Machine-learning estimates, not calculations

ML-r2SCAN+rVV10 gives Fm-3m Cu(110) on Pm-3m BaSnO3(110) (remark: this method failed a lab check: work of separation) a work of separation of 1.62 J/m². ML-r2SCAN+rVV10 gives tetragonal BaNb4O6(100) covered by tetragonal Hf2Si(101) a work of separation of 3.02 J/m². ML-r2SCAN+rVV10 gives P6/mmm LaCu2(10-10) on P63/mmc NiAs(10-10) a work of separation of 2.72 J/m². ML-r2SCAN+rVV10 predicts that tetragonal SrHBr(001) covered by orthorhombic VB(111) (remark: this method failed a lab check: work of separation) has a work of separation of 0.43 J/m². ML-r2SCAN+rVV10 gives orthorhombic SnS(100) covered by cubic TmNiSb(110) a work of separation of 1.16 J/m². ML-r2SCAN+rVV10 gives cubic NaI(100) covered by orthorhombic Sr3SiO(010) a work of separation of 0.47 J/m². ML-r2SCAN+rVV10 predicts that trigonal Co2AlSi2(01-11) covered by rhombohedral LaCuO3(01-12) has a work of separation of 4.33 J/m². ML-r2SCAN+rVV10 predicts that P6222 NbSi2(10-10) on I4/mmm WSi2(001) has a work of separation of 3.4 J/m². ML-r2SCAN+rVV10 gives monoclinic Nb2O5(100) covered by cubic AlAs(110) a work of separation of 0.85 J/m². ML-r2SCAN+rVV10 predicts that rhombohedral CaCN2(01-12) covered by hexagonal Be(0001) (remark: this method failed a lab check: work of separation) has a work of separation of 0.72 J/m². ML-r2SCAN+rVV10 predicts that tetragonal BiOI(001) covered by orthorhombic CrB(111) (remark: this method failed a lab check: work of separation) has a work of separation of 0.45 J/m². ML-r2SCAN+rVV10 gives P42/mnm MnO2(100) on R-3m B(11-20) a work of separation of 3.24 J/m². ML-r2SCAN+rVV10 gives rhombohedral CaSnO3(10-14) covered by rhombohedral Zr3O(10-11) (remark: this method failed a lab check: work of separation) a work of separation of 3.16 J/m². ML-r2SCAN+rVV10 predicts that hexagonal YSi2(11-20) covered by orthorhombic Pt2Ge3(100) has a work of separation of 2.32 J/m². ML-r2SCAN+rVV10 gives cubic Cu3VS4(100) covered by orthorhombic CrB4(101) (remark: this method failed a lab check: work of separation) a work of separation of 1.44 J/m². ML-r2SCAN+rVV10 gives Immm Na2PtO2(001) on F-43m GaP(110) a work of separation of 0.47 J/m². ML-r2SCAN+rVV10 gives Pm-3m TiTc(111) on P63/mmc AuSn(10-10) a work of separation of 3.24 J/m². ML-r2SCAN+rVV10 gives orthorhombic Ba2PdF6(100) covered by cubic Ni(110) (remark: this method failed a lab check: work of separation) a work of separation of 0.97 J/m². ML-r2SCAN+rVV10 predicts that tetragonal AgInTe2(001) covered by cubic ScPdSb(110) has a work of separation of 1.5 J/m². ML-r2SCAN+rVV10 gives Fm-3m Ag(111) on Fm-3m Co(100) a work of separation of 2.88 J/m². ML-r2SCAN+rVV10 gives orthorhombic ZrGeTe4(010) covered by orthorhombic YSi(010) (remark: this method failed a lab check: work of separation) a work of separation of 1.21 J/m². ML-r2SCAN+rVV10 predicts that cubic Pd(100) covered by tetragonal WB(001) has a work of separation of 4.29 J/m². ML-r2SCAN+rVV10 gives cubic NiMnSb(110) covered by hexagonal Ti2InN(0001) a work of separation of 3.66 J/m². ML-r2SCAN+rVV10 gives cubic YAg(110) covered by monoclinic MoO2(100) a work of separation of 2.65 J/m². ML-r2SCAN+rVV10 gives cubic SrO(100) covered by orthorhombic Gd3NbO7(010) a work of separation of 0.76 J/m². ML-r2SCAN+rVV10 predicts that I4/mmm Y2BiO2(103) on Fm-3m Co(100) has a work of separation of 1.88 J/m². ML-r2SCAN+rVV10 gives tetragonal Sr2ZnN2(001) covered by cubic Ir2P(100) (remark: this method failed a lab check: work of separation) a work of separation of 2.86 J/m². ML-r2SCAN+rVV10 predicts that V2C(110) with a RuAl(110) overlayer (remark: this method has passed no lab check, and failed one on pairs that react) has a work of separation of 4.38 J/m². ML-r2SCAN+rVV10 gives I41/amd In2S3(001) on Pm-3m SrTiO3(100) a work of separation of 1.01 J/m². ML-r2SCAN+rVV10 gives Fm-3m PrH2(111) on Im-3m Fe(100) a work of separation of 2.65 J/m². ML-r2SCAN+rVV10 predicts that YAlO3(100) with a Sn(100) overlayer (remark: this method failed a lab check: a work of adhesion's change between two substrates) has a work of separation of 0.74 J/m². ML-r2SCAN+rVV10 gives P63/mmc Cd(0001) on Fd-3m LaPt2(110) a work of separation of 2.1 J/m².